Task: estimate the ML-r²SCAN result for melt-quenched amorphous Hf0.53Ti0.47O0.8N0.8 (remark: a learned potential made the glass).
Answer: DC dielectric constant 29.5

Task: estimate the ML-r²SCAN with HSE06 band edges result for Ti2Pd3 on CdZnTe2(110) (remark: this method failed a lab check).
Answer: Ec − EF at the interface 0.47 eV

Q: What does ML-r²SCAN give for C9Cd3TiBi3S13 (space group R3) (temperature: 300)?
A: The lattice contribution to the thermal conductivity at room temperature (directional average, single isotope per element, r2SCAN + BTE) is 1.08 W/mK.

Task: estimate the ML-HSE06 result for Mo2NiFeMn2C (space group P-4m2).
Answer: estimated E_gap 0.00 eV

Q: What does ML-HSE06 give for the point defect Ni_Cu in CuAlS2 (copper aluminum sulfide) (space group I-42d) (remark: further charges may be stable)?
A: The (1+/0) CTL above the VBM is 0.83 eV.

Q: What does ML-r²SCAN with HSE06's shift give for melt-quenched amorphous La2O3-Ga2O3 (molar ratio 89:11) (remark: a learned potential made the glass; this method failed a lab check)?
A: The estimated optical gap E_opt from Tauc extrapolation is 4.88 eV.

Task: estimate the ML-r²SCAN+rVV10 result for Si6H6ClNO2S (space group Cc).
Answer: average electron effective mass 2.22 m₀

Task: estimate the ML-r²SCAN+rVV10 result for a W(110)/Ca-ended CaZrO3(010) stack (remark: this method failed a lab check).
Answer: work of separation W_sep 1.48 J m-2

Task: estimate the ML-HSE06 result for BaPdS2O8 (space group P-3).
Answer: estimated E_gap 3.62 eV

Task: estimate the ML-r²SCAN+rVV10 result for Cd(10-10)/monolayer BiOBr.
Answer: unrelaxed interfacial cleavage energy 0.28 J m-2

Task: estimate the ML model of a dielectric-dependent hybrid + SOC result for a BiGaO3/KTaO3 heterostructure grown on NdScO3(001) (remark: this method failed a lab check).
Answer: band offset CBM(KTaO3) − CBM(BiGaO3) -0.08 eV

Q: What does ML-r²SCAN+rVV10 give for PdTaAs4 (palladium tantalum arsenide) (space group P-4m2)?
A: The ΔEf is -0.29 eV per atom.

Q: What does ML-r²SCAN+rVV10 give for melt-quenched amorphous HfO2-TiO2-ZrO2 (molar ratio 55:29:16) (remark: a learned potential made the glass)?
A: The mass density ρm is 7.36 g/cc.

Q: What does ML-DD-RSH-CAM give for the point defect Sn_S in MgSn3S4 (magnesium tin sulfide) (space group P-43m) (remark: further charges may be stable)?
A: The (1+/0) CTL above the VBM is 0.68 eV.

Task: estimate the ML-r²SCAN result for AuAgSrSiTe4 (space group Cc).
Answer: estimated E_gap 0.69 eV

Q: What does ML-r²SCAN+U give for Ta9MoO25 (tantalum molybdenum oxide) (space group C2) (remark: without LO-TO splitting)?
A: The highest phonon wavenumber at q = 0 (without LO–TO splitting) is 1005 cm^-1.

Task: estimate the ML-r²SCAN result for RhSn3Ni7Mn3Y5 (space group Cmm2).
Answer: estimated E_gap 0.00 eV

Q: What does ML-HSE06 give for the point defect Li_Ca in CaAl2O7B2 (space group R-3c) (remark: further charges may be stable)?
A: The (1+/0) CTL above the VBM is 0.01 eV.

Q: What does ML-r²SCAN+rVV10 with HSE06 band edges give for the rhombohedral Ni3C(10-14)/zircon-type HfSiO4(101) interface (remark: this method failed a lab check)?
A: The Ec − EF at the interface is 3.66 eV.

Q: What does ML-r²SCAN give for Ca2La5Si2 (space group Cmce)?
A: The bare plasma frequency ωpl is 1.49 eV.

Q: What does an ML model of an optimally tuned hybrid with spin-orbit coupling give for HgSrMgH4Cl2 (space group P4/nmm)?
A: The estimated E_gap is 3.82 eV.

Q: What does ML-r²SCAN give for the Er-Mg-Nb-Al compound ErMgNb2Al2 (space group R-3m)?
A: The shear modulus G is 61 GPa.

Q: What does ML-r²SCAN give for the Hf-Os-Ir compound Hf4Os3Ir (space group Im-3m)?
A: The estimated E_gap is 0.00 eV.

Q: What does ML-r²SCAN with HSE06 band edges give for ScCo on diamond(111) (remark: this method failed a lab check)?
A: The Ec − EF at the interface is 4.02 eV.